Approximate values: calculated results with some random noise added.

Estimated transition level below conduction band (+1/0) for V<sub>O</sub>–Sc<sub>Hf</sub> in monoclinic HfO<sub>2</sub> (P2<sub>1</sub>/c, no. 14) (approximate HSE06): 1.74 eV.
As for an interstitial Na atom at the GaAs-on-Ge(001) interface (1.55 x 10^14 cm^-2), the segregation energy (from the interior of Ge) with approximate r2SCAN comes out at -0.1 eV.
For a system consisting of Cu-doped Rh at 400 K, the approximate r2SCAN segregation energy at the deepest site is -0.38 eV.
Approximate HSE06 puts the shift of the band offsets (In0.25Ga0.75As less GaAs) for antimony substituted for arsenic at the interface of In<sub>0.25</sub>Ga<sub>0.75</sub>As grown on GaAs(001) (1.56 x 10^14 cm^-2) at about 0.00 eV.
The approximate r2SCAN data give the free energy of segregation to grain boundaries for vanadium in hexagonal close-packed cobalt at 850 K as about -0.08 eV.
Note that the approximate r2SCAN migration barrier (within the (0 0 1) plane) for O migration by the interstitial mechanism in InGaAs2 (P-4m2, ordered zinc-blende, charge 0) is 1.67 eV.
When Na<sub>i</sub>–B<sub>Si</sub> in alpha-quartz SiO<sub>2</sub> is treated with approximate r2SCAN, the binding energy (positive if they attract) (B_Si(0) + Na_i(+1) → B_Si–Na_i(+1)) is about 0.23 eV.
The approximate r2SCAN data give the partition energy (inside Si0.5Ge0.5 less inside Si) for the Si<sub>0.5</sub>Ge<sub>0.5</sub>/Si(111) heterojunction with Tl on an interfacial Ge or Si site (1.95 x 10^14 cm^-2) (remark: the alloy is an ordered stand-in) as -0.3 eV.
The approximate r2SCAN prediction for the conduction band offset (GaAs less Ge) of the interface of GaAs grown on (001) germanium is about -0.1 eV.
Here the lowest energy found relative to the nearest pair (charge 0, 5.67 Å apart) for Cu<sub>Ga</sub>–As<sub>Ga</sub> in cubic GaAs is given by approximate r2SCAN as 0.40 eV.
For H<sub>i</sub>–Zr<sub>La</sub> in hexagonal La<sub>2</sub>O<sub>3</sub> (P-3m1, no. 164) (remark: a level of Zr_La(0) may be missing), the approximate HSE06 binding energy (positive if they attract) (between neutral defects) is 3.5 eV.
[approximate r2SCAN] The binding energy (positive if they attract) (v_O(0) + v_Si(-4) → v_O–v_Si(-4)) for V<sub>Si</sub>–V<sub>O</sub> in alpha-quartz SiO<sub>2</sub> (remark: v_O–v_Si(-4) may not be converged; v_Si(-4) may not be converged) is 0.75 eV.
